Estimates, from a fitted model

# ML-estimated bulk modulus [gigapascals]; ML-estimated melting point [K]; ML-estimated thermal conductivity κ [W/(m K)]; ML-estimated atomic volume [Å³]
Ag8Rb3Se6: 33.2 1000 0.328 25.3
Br2CuO6: 23.2 550 2.11 14.68
K1.07Na0.93MgC2O6: 56 1000 2.30 11.69
Al6O17V2Zn3: 133 1600 3.50 11.04
Fe10P2Pr: 132 1500 9.3 13.05
CoHS2: 64 1000 6.0 14.11
Na3PrO3: 68 1500 2.65 15.04
La6O (R-3m): 39.9 1400 11.4 32.1
As4Hf3: 122 2100 3.79 19.17
HfC0.9409Si0.0291: 241 4000 33.1 12.84
Mn4O13Sr5: 128 1900 2.32 12.17
Mg0.962Al0.096Ga0.002Si0.94O2.989: 154 1800 6.9 10.16
Mg12PrRu4 (Im-3): 69 1100 13.4 19.71
Ge4P12Pr: 53 1100 3.82 19.76
Y2TmV3O12: 134 2000 6.9 13.21
Ta1.03O0.2Se1.8: 57 1600 2.45 21.1
ZrAs2Se5: 26.0 990 1.34 24.9
HTe2: 18.3 520 1.89 24.5
As4BrH4O6P: 20.4 500 1.52 14.95
YGdO3 (Pnma): 147 2500 2.42 14.21
erbium(III) hydride: 90 1400 6.7 9.24
Mg0.08Fe0.92O: 160 1600 4.37 10.19
O18P3Se5Sr2: 43.9 960 1.66 14.05
AgO2Sm: 106 2000 4.83 17.61